{"formula": "amorphous Nb51Zr37La12 oxide", "xc": "ML-r2SCAN meta-GGA", "remark": "a learned potential made the glass", "static dielectric constant": 23.5}
{"formula": "amorphous Zr53Sr47 oxide", "xc": "ML-r2SCAN meta-GGA", "remark": "a learned potential made the glass", "static dielectric constant": 17.2}
{"formula": "amorphous Si:H (6 at.% H, 2.551 g/cc)", "xc": "ML-r2SCAN meta-GGA", "remark": "a learned potential made the glass", "static dielectric constant": 17.8}
{"formula": "amorphous hafnium bismuth lanthanum niobium oxide (Bi/(Hf+Bi+La+Nb) = 0.18, La/(Hf+Bi+La+Nb) = 0.16, Nb/(Hf+Bi+La+Nb) = 0.14)", "xc": "ML-r2SCAN meta-GGA", "remark": "a learned potential made the glass", "static dielectric constant": 22.4}
{"formula": "amorphous aluminum phosphorus oxide (P/(Al+P) = 0.24)", "xc": "ML-r2SCAN meta-GGA", "remark": "a learned potential made the glass", "static dielectric constant": 6.71}
{"formula": "amorphous Mo70Zr23Ba7 oxide", "xc": "ML-r2SCAN meta-GGA", "remark": "a learned potential made the glass", "static dielectric constant": 13.6}
{"formula": "amorphous Sr49Hf42Y9 oxide", "xc": "ML-r2SCAN meta-GGA", "remark": "a learned potential made the glass", "static dielectric constant": 15.1}
{"formula": "amorphous Si–P–C–H (55 at.% Si, 8 at.% P, 27 at.% C and 10 at.% H, 2.264 g/cc)", "xc": "ML-r2SCAN meta-GGA", "remark": "a learned potential made the glass", "static dielectric constant": 13.7}